Output of a DFT surrogate for known or invented materials (not calculations):

Calculations on RuTa on amorphous SiO2 with ML-DFT (r2SCAN) (remark: a learned potential made the glass; this method failed a lab check) yield an effective gate work function φm,eff of 4.14 eV.

With ML-DFT (r2SCAN), we obtain for the interface between Ru₃Si and amorphous HfO₂ (remark: a learned potential made the glass; this method failed a lab check) an effective gate work function φm,eff of 4.34 eV.

Calculations on the interface between crystalline TaSrN₂ and amorphous ZrO₂, with 4.5 interfacial O atoms per nm² with ML-DFT (r2SCAN) (remark: a learned potential made the glass; this method failed a lab check) yield an effective gate work function φm,eff of 3.67 eV.

Calculations on Nb3Ba on amorphous ZrO2 with ML-DFT (r2SCAN) (remark: a learned potential made the glass; this method failed a lab check) yield an effective gate work function φm,eff of 3.55 eV.

With ML-DFT (r2SCAN), we obtain for the interface between Re₃Ru and amorphous SiO₂ (remark: a learned potential made the glass; this method failed a lab check) an effective gate work function φm,eff of 4.26 eV.

Calculations on Pd3Si on amorphous ZrO2 with ML-DFT (r2SCAN) (remark: a learned potential made the glass; this method failed a lab check) yield an effective gate work function φm,eff of 4.47 eV.

Calculations on the interface between Ag₃W and amorphous SiO₂ with ML-DFT (r2SCAN) (remark: a learned potential made the glass; this method failed a lab check) yield an effective gate work function φm,eff of 3.95 eV.

Calculations on the interface between crystalline Mo₃Zn and amorphous HfO₂ with ML-DFT (r2SCAN) (remark: a learned potential made the glass; this method failed a lab check) yield an effective gate work function φm,eff of 4.02 eV.

Calculations on the interface between Y₃Si and amorphous SiO₂ with ML-DFT (r2SCAN) (remark: a learned potential made the glass; this method failed a lab check) yield an effective gate work function φm,eff of 3.19 eV.

Calculations on the interface between crystalline Mo₃Pd and amorphous Al₂O₃ with ML-DFT (r2SCAN) (remark: a learned potential made the glass; this method failed a lab check) yield an effective gate work function φm,eff of 4.36 eV.

With ML-DFT (r2SCAN), we obtain for CoTi on amorphous HfO2 (remark: a learned potential made the glass; this method failed a lab check) an effective gate work function φm,eff of 3.68 eV.

Calculations on the interface between crystalline GaC and amorphous HfO₂ with ML-DFT (r2SCAN) (remark: a learned potential made the glass; this method failed a lab check) yield an effective gate work function φm,eff of 3.91 eV.

Calculations on the interface between crystalline MoTaN₂ and amorphous Al₂O₃ with ML-DFT (r2SCAN) (remark: a learned potential made the glass; this method failed a lab check) yield an effective gate work function φm,eff of 4.86 eV.

Calculations on FeIr on amorphous HfSiO4 with 4.5 O/nm² between them with ML-DFT (r2SCAN) (remark: a learned potential made the glass; this method failed a lab check) yield an effective gate work function φm,eff of 5.44 eV.

With ML-DFT (r2SCAN), we obtain for the interface between Ru₃Ag and amorphous SiO₂ (remark: a learned potential made the glass; this method failed a lab check) an effective gate work function φm,eff of 4.00 eV.

Calculations on the interface between Ca₃Ir and amorphous SiO₂ with ML-DFT (r2SCAN) (remark: a learned potential made the glass; this method failed a lab check) yield an effective gate work function φm,eff of 2.98 eV.

Calculations on AgTa on amorphous Al2O3 with 4.5 O/nm² between them with ML-DFT (r2SCAN) (remark: a learned potential made the glass; this method failed a lab check) yield an effective gate work function φm,eff of 4.54 eV.

Calculations on the interface between crystalline AgTi and amorphous ZrO₂ with ML-DFT (r2SCAN) (remark: a learned potential made the glass; this method failed a lab check) yield an effective gate work function φm,eff of 3.68 eV.

With ML-DFT (r2SCAN), we obtain for the interface between crystalline RuLa and amorphous Al₂O₃ (remark: a learned potential made the glass; this method failed a lab check) an effective gate work function φm,eff of 3.24 eV.

With ML-DFT (r2SCAN), we obtain for the interface between La₃Ir and amorphous HfSiO₄, with 4.5 interfacial O atoms per nm² (remark: a learned potential made the glass; this method failed a lab check) an effective gate work function φm,eff of 3.65 eV.

Calculations on the interface between MoNb and amorphous Al₂O₃, with 7 interfacial O atoms per nm² with ML-DFT (r2SCAN) (remark: a learned potential made the glass; this method failed a lab check) yield an effective gate work function φm,eff of 4.71 eV.

With ML-DFT (r2SCAN), we obtain for Al3Re on amorphous HfSiO4 with 7 O/nm² between them (remark: a learned potential made the glass; this method failed a lab check) an effective gate work function φm,eff of 3.90 eV.

With ML-DFT (r2SCAN), we obtain for crystalline Pd3Ir on amorphous ZrO2 (remark: a learned potential made the glass; this method failed a lab check) an effective gate work function φm,eff of 4.99 eV.

With ML-DFT (r2SCAN), we obtain for the interface between GaRu and amorphous Al₂O₃ (remark: a learned potential made the glass; this method failed a lab check) an effective gate work function φm,eff of 4.03 eV.